Surrogate-model predictions

Formula	Symmetry	System	Functional	Migration barrier [eV]
Y2O3	Ia-3	Cl migration by the interstitial mechanism, bixbyite, charge +1	ML-estimated DFT-HSE06	1.82
ZnS	F-43m	migration of the Ti interstitial, zinc-blende, 3+ charge state	ML-estimated DFT-HSE06	1.5
TiO2	I41/amd	Ta migration by the interstitial mechanism, anatase, charge +2	ML-DFT-HSE06	1.53
ZrO2	P42/nmc	C migration by the vacancy mechanism, tetragonal, on O's site, paired with a vacancy of O, charge -2	surrogate DFT-r2SCAN	2.74
Al2O3	R-3c	migration of the As interstitial, corundum, 3+ charge state	surrogate DFT-r2SCAN	2.83
AlAs	F-43m	O migration by the interstitial mechanism, zinc-blende, charge 0	ML-estimated DFT-r2SCAN	2.14
AlN	P63mc	S–vacancy pair moving on the N sublattice, wurtzite, 4+ charge state	estimated DFT-r2SCAN	2.91
SrTiO3	I4/mcm	Al migration by the interstitial mechanism, tetragonal, charge +3	estimated DFT-HSE06	0.99
Ni	Fm-3m	H migration by the vacancy mechanism, fcc, on Ni's site, paired with a vacancy of Ni	ML-DFT-r2SCAN	0.76
YOF	R-3m	Ta–vacancy pair moving on the Y sublattice, rhombohedral, 1- charge state	ML-estimated DFT-HSE06	3.5
Sc2O3	Ia-3	B–vacancy pair moving on the Sc sublattice, bixbyite, 3- charge state	surrogate DFT-HSE06	2.24
SiC	P63mc	migration of the In interstitial, 4H, 3+ charge state	ML-predicted DFT-HSE06	2.23
Y3Al5O12	Ia-3d	C–vacancy pair moving on the O sublattice, garnet, 2- charge state	surrogate DFT-HSE06	3.53
GeO2	P3121	migration of the B interstitial, α-quartz, 1- charge state	ML-estimated DFT-r2SCAN	2.19
InGaAs2	P-4m2	I migration by the vacancy mechanism, ordered zinc-blende, on As's site, paired with a vacancy of As, charge +3	ML-predicted DFT-r2SCAN	2.48
InP	F-43m	Nb–vacancy pair moving on the In sublattice, zinc-blende, 1- charge state	estimated DFT-HSE06	1.86
Si	Fd-3m	N migration by the vacancy mechanism, diamond-cubic, on Si's site, paired with a vacancy of Si, charge -2	ML-estimated DFT-r2SCAN	2.52
HfSiO4	I41/amd	migration of the Mn interstitial, zircon-type, 2+ charge state	estimated DFT-r2SCAN	0.36
GaSb	F-43m	migration of the P interstitial, zinc-blende, 1- charge state	ML-estimated DFT-HSE06	0.89
LiTaO3	R3c	Ru migration by the interstitial mechanism, rhombohedral, charge +1	ML-predicted DFT-HSE06	1.99
Cu2O	Pn-3m	migration of the Co interstitial, cuprite, neutral charge state	ML-DFT-r2SCAN	0.31
La2O3	P-3m1	migration of the Bi interstitial, hexagonal, 1+ charge state	surrogate DFT-r2SCAN	0.8
GaN	P63mc	migration of the Ru interstitial, wurtzite, 4+ charge state	ML-predicted DFT-r2SCAN	2.32
NiSi	Pnma	Ru–vacancy pair moving on the Si sublattice, orthorhombic	estimated DFT-r2SCAN	1.82
ZnSe	F-43m	migration of the Sn interstitial, zinc-blende, 2+ charge state	ML-estimated DFT-r2SCAN	1.1
BeO	P63mc	P–vacancy pair moving on the O sublattice, wurtzite, 1- charge state	ML-DFT-r2SCAN	4.96
GaAs	F-43m	migration of the W interstitial, zinc-blende, 1+ charge state	ML-estimated DFT-r2SCAN	1.25